Estimates, from a fitted model

Columns: ML-estimated bulk modulus [GPa]; ML-estimated formation energy [eV/atom]; ML-estimated rigidity modulus [GPa]
GdBSe3 = 54, -1.17, 22.9
SeAs2O7 = 49.4, -1.20, 33.0
Zn2O = 79, -0.97, 25.4
SrMnSn2O5 = 102, -2.19, 53
CePt2P2 (I4/mmm) = 131, -1.10, 61
FFe = 94, -1.75, 33.0
Bi2Cu(IrO3)4 = 209, -0.97, 66
ReFeO3 = 198, -1.59, 72